Properties predicted by machine learning for possibly hypothetical materials:

formula; theory; result
Na3OCl(100) deposited on MgB9N(0001); ML-r2SCAN+rVV10 with HSE06 band edges; band offset VBM(Na3OCl) − VBM(MgB9N) -2.22 eV
Si(110) deposited on Te(10-10); ML-r2SCAN+rVV10 with HSE06 band edges; band offset VBM(Si) − VBM(Te) -0.63 eV